* film of PtGe on 3C-SiC(001): ML-r2SCAN interface energy 0.83 J/m²
* Ba2YLi3O6 (P4/mmm): ML-r2SCAN hole mass 2.04 m_e
* RbSrBr3 (Pnma), (010)-oriented surface: ML-r2SCAN surface energy 0.22 J/m²
* CsCd2SnS4Cl (I4/mcm): ML-r²SCAN+rVV10 (remark: without LO-TO splitting) highest zone-center phonon frequency 383 cm⁻¹
* Ca8Gd (I4/mmm), (301)-oriented surface: ML-r2SCAN work function 3.05 eV
* Li8ZrO6 (R-3), zirconium–lithium anti-site defect pair, charge: 0: ML-r2SCAN energy to exchange two nearby atoms 3.04 eV
* KTaxSb1−xO3 (x = 0.25)/BaxPb1−xTiO3 (x = 0.5), pseudomorphic on KNbO3(001): an ML model of a dielectric-dependent hybrid with spin–orbit coupling (remark: this method failed a lab check) electron barrier from the first layer into the second 0.95 eV
* ordered HfTa0.5Nb0.5Sb2 (P6_3/mmc), (10-10)-oriented surface: ML-RPBE adsorption energy of N by RPBE -1.58 eV
* film of MoIr3 on ZnO(10-10): ML-r²SCAN with HSE06 band edges (remark: this method failed a lab check) electron barrier 0.10 eV
* La2CaMg4In3 (P-4m2): ML-r2SCAN bulk modulus 42.9 GPa
* B27-TiB(001)/chalcopyrite CuInTe2(110) interface: ML-r²SCAN+rVV10 with HSE06 band edges (remark: this method failed a lab check) electron barrier 0.24 eV
* Sc2Ni3Ir (R-3m): ML-r2SCAN plasma frequency 3.77 eV
* In0.375Al0.5Ga0.125Sb/GaSb, pseudomorphic on InP(001): ML-HSE06 with spin–orbit coupling (remark: this method failed a lab check) hole barrier from the first layer into the second -0.09 eV
* B24Ba32CuN4O6 (P-1): ML-r²SCAN+rVV10 predicted band gap 0.00 eV
* Al2ZrO5 (C2/c): ML-r2SCAN (remark: without LO-TO splitting) highest zone-center phonon frequency 830 cm⁻¹
* rhombohedral CdCN2(11-20)/TiO2(112) (I4_1/amd) heterojunction, fit 2: ML-r²SCAN+rVV10 with HSE06 band edges valence offset (film less substrate) 1.86 eV
* SrBiCuS3 (Cmcm): ML-r2SCAN electronic permittivity 8.4
* two-layer La2Cl5 slab: ML-r²SCAN+rVV10 (remark: this method failed a lab check) work of separation 0.240 J/m²
* melt-quenched amorphous ZrO2-La2O3-TiO2 (18.4 mol% TiO2 and 14.9 mol% La2O3, balance ZrO2): ML-r²SCAN+rVV10 (remark: a learned potential made the glass) formation energy -3.67 eV/atom
* Y9Mg4AlPdRu4 (F-43m): ML-r2SCAN shear modulus 31.5 GPa
* single-layer MoTe2 contacted by ZrSiS: ML-r²SCAN+rVV10 unrelaxed work of separation 0.32 J/m²
* CsRbCdI4 (P21/m): ML-r²SCAN+rVV10 mean electron effective mass 0.41 electron masses
* Sc2Ag3Sb3 (P4mm): ML-r²SCAN+rVV10 formation energy -0.45 eV per atom
* melt-quenched amorphous SiO2-TiO2-Ta2O5 (25.8 mol% TiO2 and 12.4 mol% Ta2O5, balance SiO2): an ML model of a learned potential density 3.55 g/cm³
* melt-quenched amorphous HfO2-Al2O3-B2O3 (25.5 mol% Al2O3 and 5.2 mol% B2O3, balance HfO2): ML-r²SCAN+rVV10 (remark: a learned potential made the glass) formation energy -3.46 eV/atom
* melt-quenched amorphous SnO2-MgO-Al2O3 (34.1 mol% MgO and 13.6 mol% Al2O3, balance SnO2): ML-r2SCAN (remark: a learned potential made the glass) static dielectric constant 12.3
* amorphous Sn66Zn20Hf9Si5 oxide: ML-r²SCAN+rVV10 (remark: a learned potential made the glass) density 6.53 g/cm³
* Ca3Mg(CO3)4 (P2_1), (102)-oriented surface, from the bulk band edges: ML-HSE06 ionization potential 7.39 eV
* BaLa2MnS5 (I4/mcm), hydrogen interstitial, growth conditions giving the lowest defect formation energy: ML-r²SCAN+rVV10 with HSE06 band edges (remark: further charges may be stable) formation energy with Fermi level in mid gap 1.17 eV
* SrTiO3/NaTaO3 on Sr0.5Ca0.5SnO3(001): an ML model of a dielectric-dependent hybrid with spin–orbit coupling (remark: this method failed a lab check) hole barrier from the first layer into the second 0.45 eV
* film of LaC2 on ZnS(001): ML-r2SCAN interface energy -1.19 J/m²
* TiSb2 (Pnnm), (100)-oriented surface: ML-r2SCAN work function 4.50 eV